Surrogate-model predictions.

Q: What does ML-RPBE give for a (131)-oriented surface of Nb2W3Mo2 in #12?
A: The adsorption energy of S by RPBE is -2.73 eV.

Q: What does ML-r²SCAN+rVV10 give for AgPtSe2 in P-1?
A: The shear modulus is 22.0 GPa.

Q: What does ML-PBEsol give for a (10-11)-oriented surface of Li6SO6 in #148?
A: The ionization energy is 4.41 eV.

Task: estimate the ML-r2SCAN result for a (001)-oriented surface of MnCoPt6 in #12.
Answer: surface energy 1.87 J/m2

Task: estimate the ML-RPBE result for a (001)-oriented surface of Sr3VSb3 in #64.
Answer: adsorption energy of S by RPBE -1.30 eV

Task: estimate the ML-HSE06 result for KCaH3 in #62.
Answer: electronic permittivity 2.92

Task: estimate the ML-HSE06 result for YPb3Se2Cl5 in #12.
Answer: predicted band gap 2.61 eV

Task: estimate the ML-r2SCAN result for CdSO4 in #31.
Answer: static permittivity 9.0

Q: What does ML-r²SCAN and r²SCAN+rVV10 give for CsBaPS4 in Pnma?
A: The electronic permittivity is 3.96.

Task: estimate the ML-r2SCAN result for Mg2Au deposited on H-terminated diamond(111).
Answer: interface energy -0.14 J/m²

Task: estimate the ML-r2SCAN result for a (130)-oriented surface of Mg2SnGeN4 in #31.
Answer: ionization energy 4.77 eV

Task: estimate the ML-r2SCAN result for glassy SiAlLaOx (Si:Al:La = 43:44:13) (remark: a learned potential made the glass).
Answer: predicted gap with tail states 4.28 eV

Q: What does ML-HSE06 give for interstitial Li in Cs2Ni3S4 in P63/mmc (remark: further charges may be stable)?
A: The transition level above valence band (+1/0) is 1.70 eV.

Q: What does ML-r2SCAN give for Nd4FeTe3 in #139?
A: The bulk modulus is 56 GPa.

Task: estimate the ML-r²SCAN+rVV10 result for the vanadium(110)–yttrium orthoaluminate (100) interface (remark: this method failed a lab check).
Answer: work of separation 2.29 J/m²

Task: estimate the ML-r²SCAN+rVV10 with HSE06 band edges result for Sn on Sb's site in La3SbS6 in Cmc21 (in the growth that favours it most) (remark: further charges may be stable).
Answer: formation energy with Fermi level in mid gap 0.31 eV

Q: What does ML-r²SCAN+U on a learned potential's paths give for migration of the O interstitial in PdMnO2 in #166 (path: the easiest)?
A: The migration barrier is 0.95 eV.

Task: estimate the ML-r²SCAN+D3 result for amorphous As28Ga5S55Te12 (remark: a learned potential made the glass).
Answer: formation energy -0.09 eV/atom

Task: estimate the ML-r²SCAN+rVV10 result for glassy LaTePOx (La:Te:P = 41:30:29) (remark: a learned potential made the glass).
Answer: formation energy -2.63 eV/atom

Q: What does ML-r²SCAN+rVV10 give for amorphous In89Zn7S4 oxide (remark: a learned potential made the glass)?
A: The formation energy is -1.80 eV/atom.

Q: What does ML-PBEsol give for a (110)-oriented surface of YRuRh2C in #123?
A: The surface energy is 2.30 J/m2.

Q: What does ML-r2SCAN give for GaB26As27 in #216?
A: The static permittivity is 9.9.

Q: What does ML-r²SCAN+rVV10 give for a niobium arsenide (001)/yttrium diboride (10-11) stack (remark: this method failed a lab check)?
A: The work of separation is 3.42 J/m².

Task: estimate the ML-r²SCAN+rVV10 result for amorphous Ta72Y20Si8 oxide (remark: a learned potential made the glass).
Answer: density 6.91 g/cm³